Surrogate-model predictions

HfZrO4 (Pc), nearest-neighbour configuration of one Ti atom in place of a host Zr atom and Cu at a site normally held by Hf, an ordered alloy by ML-predicted HSE06 (remark: shallow levels aren't counted) => depth of the +1/0 level below the CBM 4.93 eV
diamond cubic Si, Co_i-Ni_i pair by ML-HSE06 (remark: shallow levels aren't counted) => depth of the +1/0 level below the CBM 0.12 eV
wurtzite GaN, In at a Ga site paired with a N vacancy by surrogate HSE06 (remark: shallow levels aren't counted) => distance of the +1/0 level below the conduction band 0.3 eV
BN (F-43m), extra H atom between lattice sites next to interstitial Cu by ML-estimated HSE06 (remark: shallow levels aren't counted) => charge transition level (+3/+2) below the conduction band minimum 5.68 eV